Task: estimate the ML-DFT (r2SCAN) result for Bi3SnKO7 in Pna21.
Answer: mean electron effective mass 0.8 m_e

Q: What does ML-DFT (r2SCAN) give for GaPd2Ta2Sb in I-42d?
A: The mean electron effective mass is 0.5 m_e.